Rough figures, taken from calculations and perturbed at random.

Evaluating the electron barrier from the first layer into the second for an In0.9375Al0.0625As0.625P0.375/InP heterostructure, coherently strained to (001)-oriented InP with approximate HSE06 + SOC gives about 0.2 eV.
The approximate r2SCAN functional places the solute-vacancy binding energy (positive if they attract) for vacancy-mediated gold diffusion on the iridium sublattice in Ir at 0.27 eV.
The approximate r2SCAN functional places the lowest energy found relative to the nearest pair (charge -1, 3.85 Å apart) for a complex of substitutional germanium and substitutional boron in Si at about -0.12 eV.
Method: approximate HSE06; property: metastable transition level above valence band (+1/0); structure: a complex of carbon at the oxygen position and carbon at the oxygen position in ordered Hf0.5Zr0.5O2 (Pc, compositionally ordered alloy) (remark: a level of C_O–C_O may be missing); value: about 3.1 eV.
In this work, the top of the highest hop in which the guest moves for vacancy-mediated fluorine diffusion on the oxygen sublattice in Y2O3 (Ia-3, bixbyite, charge state +3) (remark: The guest and the vacancy have formal charges of one sign, so they may repel, and be kept together only by the definition) at the approximate HSE06 level is 1.36 eV.
As for interfacial In occupying Al or Ga lattice sites in the Al0.25Ga0.75N/GaN(0001) heterostructure (0.71×10¹⁴ cm⁻²), the shift of the band offsets (Al0.25Ga0.75N less GaN) with approximate r2SCAN comes out at 0.0 eV.
Based on approximate r2SCAN, the activation energy of diffusion for Si migration by the vacancy mechanism in Nb (Im-3m, bcc, on Nb's site, paired with a vacancy of Nb) is estimated at 4.0 eV.
Q: What is the approximate r2SCAN lowest energy found relative to the nearest pair (charge -2, 3.79 Å apart) for S on O's site next to a vacancy of Zn in wurtzite ZnO (P63mc) (remark: S_O–v_Zn can rearrange into a lower defect)? A: about 0.63 eV.
Next is interstitial bromine diffusion in SnO2 (P42/mnm, rutile, charge state -1) (remark: In r2SCAN a form with the displaced host atom further from the guest, or the host further rearranged, lies up to 0.5 eV below the lowest compact form), where approximate HSE06 puts the migration barrier (along [0 0 1]) at 0.38 eV.
This section concerns substitutional Sn on Si site 1 (3 Ti, 2 Ge and 1 Si neighbors) in plane 1 of the amorphous Ti0.62(Si,Ge)0.38/Si0.5Ge0.5 interface (sample 3), whose segregation energy from the bulk in approximate r²SCAN (VASP, relaxed, force limit: 0.1, k points: 4, spin orbit: False) is -0.6 eV.
The approximate HSE06 + SOC number for the segregation energy from the bulk of Sb for Si in plane 2 (site 3, with 2 Ti and 4 Si as neighbours) at a contact of amorphous Ti0.50Si0.50 on Si, sample 14 is about -1.09 eV.
Note on vacancy-mediated copper diffusion on the tungsten sublattice in W: vacancy formation energy with approximate r2SCAN is 3.53 eV.
Modelling a complex of chlorine at the sulfur position and chlorine at the sulfur position in 2H-MoS2 (remark: at or just beyond a band edge in HSE06) with approximate HSE06, one finds that the transition level below conduction band (0/-1) is -0.47 eV.
The approximate PBE0 value of the transition level above valence band (+1/0) for a complex of yttrium at the zirconium position and germanium at the zirconium position in monoclinic ZrO2 (remark: the host may rearrange around Ge_Zr–Y_Zr(+1)) is about 1.1 eV.
